Neural-network predictions for materials that may not exist (not calculations)

When CaLaTi$_{2}$O$_{6}$ (space group P2) is calculated with ML-r2SCAN+U (remark: without LO-TO splitting), the maximum zone-center phonon frequency (no LO-TO splitting) is 724 cm-1.

We ran ML-r2SCAN meta-GGA on RuSn$_{2}$ (space group I4/mcm) (remark: without LO-TO splitting) and found that its maximum zone-center phonon frequency (no LO-TO splitting) is 219 cm-1.

When KCd$_{2}$Br$_{5}$ (space group P2$_{1}$/m) is calculated with ML-r2SCAN+rVV10 (remark: without LO-TO splitting), the maximum zone-center phonon frequency (no LO-TO splitting) is 211 cm-1.

When MoZn$_{7}$ (space group Fm$\bar{3}$m) is calculated with ML-r2SCAN meta-GGA (remark: without LO-TO splitting), the maximum zone-center phonon frequency (no LO-TO splitting) is 236 cm-1.

When Sc5I9Cl6O45 (space group P1) is calculated with ML-r2SCAN meta-GGA (remark: without LO-TO splitting), the maximum zone-center phonon frequency (no LO-TO splitting) is 1097 cm-1.

We ran ML-r2SCAN meta-GGA on KSm(CO$_{3}$)$_{2}$ (space group C2/c) (remark: without LO-TO splitting) and found that its maximum zone-center phonon frequency (no LO-TO splitting) is 1556 cm-1.

We ran ML-B3LYP on Ba$_{7}$ZnW$_{8}$O$_{32}$ (space group P1) (remark: without LO-TO splitting) and found that its maximum zone-center phonon frequency (no LO-TO splitting) is 965 cm-1.

We ran ML-r2SCAN meta-GGA on FeU2Se5 (space group C2/c) (remark: without LO-TO splitting) and found that its maximum zone-center phonon frequency (no LO-TO splitting) is 212 cm-1.